cubic LaRu₂(110)/InSe(0001) [P6₃/mmc] stack by ML-r2SCAN+rVV10 (remark: this method failed a lab check) -> work of separation (WoS) 1.53 J/m^2
orthorhombic PbCl₂(001)/rhombohedral RbErO₂(0001) stack by ML-r2SCAN+rVV10 (remark: this method failed a lab check) -> work of separation (WoS) 0.45 J/m^2
Pm-3m LaPd3(110) on Cmm2 V2MoO8(010) by ML-r2SCAN+rVV10 (remark: this method failed a lab check) -> work of separation (WoS) 2.54 J/m^2
cubic TiN(100)/cubic PdCu₃(110) stack by ML-r2SCAN+rVV10 (remark: this method failed a lab check) -> work of separation (WoS) 2.05 J/m^2